Estimates for ideal, clean interfaces

Formula	Theory	Remark	Result
film of Mo₂N(101) on NiAl(110)	ML-predicted r²SCAN+rVV10	-	separation work 4 J/m²
film of V₂AlC(0001) on V₃Sn(100)	ML-predicted r²SCAN+rVV10	-	separation work 4.6 J/m²
film of LaSeF(0001) on hexagonal CdSe(0001)A	ML-predicted r²SCAN+rVV10	-	separation work 0.8 J/m²
film of KI(100) on PbTe(110)	ML-predicted r²SCAN+rVV10	-	separation work 0.3 J/m²
Be(0001) deposited on tugarinovite-structured MoO₂(−101)	ML-predicted r²SCAN+rVV10	this method has passed no lab check, and failed one on pairs that react	ideal work of separation (W_sep) 2.8 J/m²
P21/c MoO2(010) on P-3m1 Ti2O(10-10)	ML-predicted r²SCAN+rVV10	-	separation work 4.6 J/m²
film of TbMg(100) on YScO₃(100)	ML-predicted r²SCAN+rVV10	this method failed a lab check: work of separation	separation work 1.9 J/m²
Al(111) deposited on anti-CdI2-structured Nb₂C(01−11)	ML-predicted r²SCAN+rVV10	this method has passed no lab check, and failed one on pairs that react	ideal work of separation (W_sep) 3.1 J/m²